- RbVB2O6 [Cc]: ML-r2SCAN mean longitudinal polar phonon 66.3 meV
- K3Rb2Ta5Te15 [Cmce]: ML-r2SCAN mean longitudinal polar phonon 12.0 meV
- Ca5Te4P6H50Pt10 [Cm]: ML-r²SCAN+rVV10 and r²SCAN mean longitudinal polar phonon 26.3 meV
- NaPrSnSe3 [C2]: ML-r²SCAN+rVV10 and r²SCAN mean longitudinal polar phonon 20.6 meV
- Lu5Ga4AgS14 [C222]: ML-r2SCAN mean longitudinal polar phonon 31.3 meV
- Fr4RbAgGa2F12 [R-3m]: ML-r2SCAN mean longitudinal polar phonon 26.0 meV
- Mg2ScNbO6 [R3]: ML-r2SCAN mean longitudinal polar phonon 86.0 meV
- LaMg3Bi3 [R-3]: ML-r²SCAN+rVV10 and r²SCAN mean longitudinal polar phonon 20.7 meV